Estimates, from a fitted model

# ML-estimated polycrystalline Young's modulus [GPa]; ML-estimated Debye temperature θ_D [K]
Gd3NbO7: 182 422
EuNd7O12: 151 369
orthorhombic O4Zn2Zr [Imma]: 169 477
Ti0.75Hf0.25N: 443 677
Ti0.8V0.2C: 471 907
Ti1.03V1.97: 82 293
Hf0.16Ti0.84N: 449 722
As2Co2DyLi3O10: 118 457
Hf4InN4Re: 274 343
monoclinic H3NaO6Ti [C2/c]: 49.0 410
CSr2: 37.8 215
TaP0.06Ge1.94: 273 403
Eu2O12Ti5: 177 505
Ba6Mn3O5: 51 204
Tm0.1Ta1.9C0.92: 324 392
CeGeZn: 116 299
FeCO5H2: 64 425
Pd0.95F0.05: 128 272
Ta3.8Ti4.2O0.02: 87 194
ScTe2: 70 225
AlGe9La2: 95 292
Ti0.71Nb0.29C: 493 864
OSbSr: 63 241
Dy2La4O9S4Si2: 139 365
Ga2Se2.1S0.9: 59 255
Y2CdAl2S7: 67 304
ZnSn: 51 204
CoMnZn: 162 388
ZnFeAlO4: 219 639
Ti0.2V0.8C: 473 939
Nb2O6W: 227 488
cubic OsPd [Im-3m]: 334 365